Al0.375Ga0.625As0.875Sb0.125/Si0.59375Ge0.40625 on Si0.25Ge0.75(110) | ML-HSE06 + spin-orbit coupling (remark: this method failed a lab check) | conduction band offset E_c(second layer) − E_c(first layer): -0.33 eV
In0.9375Ga0.0625As0.5P0.5/AlAs on GaAs(001) | ML-HSE06 + spin-orbit coupling (remark: this method failed a lab check) | conduction band offset E_c(second layer) − E_c(first layer): 0.52 eV
InxAl1−xP (x = 0.5625)/In0.0625Ga0.9375As0.4375P0.5625 heterostructure, pseudomorphic on AlAs(110) | ML-HSE06 + spin-orbit coupling (remark: this method failed a lab check) | conduction band offset E_c(second layer) − E_c(first layer): -0.06 eV
HgxZn1−xS (x = 0.375)/AlxGa1−xAs (x = 0.8125) heterostructure, pseudomorphic on GaAs0.5P0.5(001) | ML-HSE06 + spin-orbit coupling (remark: this method failed a lab check) | conduction band offset E_c(second layer) − E_c(first layer): 0.73 eV
In0.375Ga0.625As0.0625Sb0.9375/In0.25Al0.75As0.6875Sb0.3125 heterostructure, pseudomorphic on InAs(001) | ML-HSE06 + spin-orbit coupling (remark: this method failed a lab check) | conduction band offset E_c(second layer) − E_c(first layer): 0.30 eV
In0.375Ga0.625As/Al0.625Ga0.375As0.6875Sb0.3125 on GaAs(001) | ML-HSE06 + spin-orbit coupling (remark: this method failed a lab check) | conduction band offset E_c(second layer) − E_c(first layer): 0.58 eV
In0.3125Ga0.6875As0.1875Sb0.8125/In0.625Al0.375As0.5P0.5 on AlSb(001) | ML-HSE06 + spin-orbit coupling (remark: this method failed a lab check) | conduction band offset E_c(second layer) − E_c(first layer): 0.08 eV
Ge/InP heterostructure, pseudomorphic on InP(001) | ML-HSE06 + spin-orbit coupling (remark: this method failed a lab check) | conduction band offset E_c(second layer) − E_c(first layer): 0.20 eV
GaAs1−xPx (x = 0.4375)/Al0.25Ga0.75As0.9375Sb0.0625 heterostructure, pseudomorphic on GaSb(001) | ML-HSE06 + spin-orbit coupling (remark: this method failed a lab check) | conduction band offset E_c(second layer) − E_c(first layer): 0.09 eV
MgSe0.875Te0.125/GaAs0.6875Sb0.3125 on GaP(001) | ML-HSE06 + spin-orbit coupling (remark: this method failed a lab check) | conduction band offset E_c(second layer) − E_c(first layer): 0.07 eV
Cd0.5Mg0.5S0.5Se0.5/In0.25Al0.75As0.875Sb0.125 heterostructure, pseudomorphic on InP(001) | ML-HSE06 + spin-orbit coupling (remark: this method failed a lab check) | conduction band offset E_c(second layer) − E_c(first layer): 0.48 eV
Al0.75Ga0.25As0.4375P0.5625/GaP on GaAs(001) | ML-HSE06 + spin-orbit coupling (remark: this method failed a lab check) | conduction band offset E_c(second layer) − E_c(first layer): 0.05 eV
Zn0.5625Cd0.4375S0.125Se0.875/Zn0.5Cd0.5S0.125Se0.125Te0.75 heterostructure, pseudomorphic on InP(001) | ML-HSE06 + spin-orbit coupling (remark: this method failed a lab check) | conduction band offset E_c(second layer) − E_c(first layer): 0.41 eV
In0.8125Ga0.1875As/Hg0.3125Zn0.0625Cd0.625S on InP(001) | ML-HSE06 + spin-orbit coupling (remark: this method failed a lab check) | conduction band offset E_c(second layer) − E_c(first layer): -0.04 eV
In0.125Ga0.875As0.8125P0.1875/InxAl1−xP (x = 0.75) heterostructure, pseudomorphic on InAs(110) | ML-HSE06 + spin-orbit coupling (remark: this method failed a lab check) | conduction band offset E_c(second layer) − E_c(first layer): 0.54 eV
InxGa1−xAs (x = 0.875)/In0.5Al0.375Ga0.125As heterostructure, pseudomorphic on InP(001) | ML-HSE06 + spin-orbit coupling (remark: this method failed a lab check) | conduction band offset E_c(second layer) − E_c(first layer): 0.52 eV
In0.0625Al0.3125Ga0.625N/AlN on GaN(0001) | ML-HSE06 + spin-orbit coupling (remark: this method failed a lab check) | conduction band offset E_c(second layer) − E_c(first layer): 1.23 eV
AlxGa1−xN (x = 0.5625)/In0.0625Al0.5Ga0.4375N heterostructure, pseudomorphic on GaN(10−10) | ML-HSE06 + spin-orbit coupling (remark: this method failed a lab check) | conduction band offset E_c(second layer) − E_c(first layer): -0.25 eV
InxGa1−xSb (x = 0.4375)/AlxGa1−xSb (x = 0.3125) heterostructure, pseudomorphic on InP(110) | ML-HSE06 + spin-orbit coupling (remark: this method failed a lab check) | conduction band offset E_c(second layer) − E_c(first layer): 0.30 eV
AlSb/In0.0625Ga0.9375As0.125Sb0.875 heterostructure, pseudomorphic on GaSb(001) | ML-HSE06 + spin-orbit coupling (remark: this method failed a lab check) | conduction band offset E_c(second layer) − E_c(first layer): -0.64 eV
Si0.78125Ge0.125Sn0.09375/Si1−xGex (x = 0.5) heterostructure, pseudomorphic on Si(001) | ML-HSE06 + spin-orbit coupling (remark: this method failed a lab check) | conduction band offset E_c(second layer) − E_c(first layer): 0.17 eV
In0.5Ga0.5As0.9375Sb0.0625/In0.4375Al0.4375Ga0.125As on GaSb(001) | ML-HSE06 + spin-orbit coupling (remark: this method failed a lab check) | conduction band offset E_c(second layer) − E_c(first layer): 0.46 eV
InxAl1−xP (x = 0.5625)/AlxGa1−xAs (x = 0.3125) heterostructure, pseudomorphic on GaAs0.625P0.375(001) | ML-HSE06 + spin-orbit coupling (remark: this method failed a lab check) | conduction band offset E_c(second layer) − E_c(first layer): 0.22 eV
InP/AlxGa1−xSb (x = 0.0625) heterostructure, pseudomorphic on In0.75Al0.25As(001) | ML-HSE06 + spin-orbit coupling (remark: this method failed a lab check) | conduction band offset E_c(second layer) − E_c(first layer): 0.57 eV
In0.9375Ga0.0625As0.1875P0.8125/InxGa1−xAs (x = 0.5) heterostructure, pseudomorphic on InP(001) | ML-HSE06 + spin-orbit coupling (remark: this method failed a lab check) | conduction band offset E_c(second layer) − E_c(first layer): -0.21 eV
InAs1−xPx (x = 0.375)/CdxMg1−xS (x = 0.625) heterostructure, pseudomorphic on GaAs0.25P0.75(001) | ML-HSE06 + spin-orbit coupling (remark: this method failed a lab check) | conduction band offset E_c(second layer) − E_c(first layer): 0.30 eV
In0.125Ga0.875As0.5625Sb0.4375/GaAs1−xPx (x = 0.625) heterostructure, pseudomorphic on GaAs(001) | ML-HSE06 + spin-orbit coupling (remark: this method failed a lab check) | conduction band offset E_c(second layer) − E_c(first layer): 0.17 eV
In0.0625Al0.9375As0.875Sb0.125/Al0.25Ga0.75P0.5Sb0.5 on GaAs(001) | ML-HSE06 + spin-orbit coupling (remark: this method failed a lab check) | conduction band offset E_c(second layer) − E_c(first layer): 0.21 eV
Si1−xGex (x = 0.53125)/Si heterostructure, pseudomorphic on GaAs(001) | ML-HSE06 + spin-orbit coupling (remark: this method failed a lab check) | conduction band offset E_c(second layer) − E_c(first layer): -0.45 eV
AlAs1−xSbx (x = 0.625)/Zn0.75Mg0.25Se0.3125Te0.6875 heterostructure, pseudomorphic on InP(001) | ML-HSE06 + spin-orbit coupling (remark: this method failed a lab check) | conduction band offset E_c(second layer) − E_c(first layer): 0.01 eV
InxGa1−xP (x = 0.875)/Si1−xGex (x = 0.25) heterostructure, pseudomorphic on Si(001) | ML-HSE06 + spin-orbit coupling (remark: this method failed a lab check) | conduction band offset E_c(second layer) − E_c(first layer): -0.08 eV
HgxCd1−xTe (x = 0.25)/CdxMg1−xTe (x = 0.4375) heterostructure, pseudomorphic on MgTe(001) | ML-HSE06 + spin-orbit coupling (remark: this method failed a lab check) | conduction band offset E_c(second layer) − E_c(first layer): 0.87 eV